{"formula": "HgAuF5", "sg": "P-1, No. 2", "case": "(010) surface plane, from the bulk band edges", "xc": "ML-r²SCAN", "ionization potential [eV]": 8.5}
{"formula": "CaZrTeO6", "sg": "P-31c", "case": "(10-12) surface, from the bulk band edges", "xc": "ML-HSE06", "ionization potential [eV]": 8.5}
{"formula": "Mn3C6N8S3", "sg": "P-6, No. 174", "case": "(11-20) surface plane, from the bulk band edges", "xc": "ML-HSE06", "ionization potential [eV]": 6.2}
{"formula": "FrLiCdO2", "sg": "C2/m", "case": "(11-2) surface, from the bulk band edges", "xc": "ML-HSE06", "ionization potential [eV]": 4.5}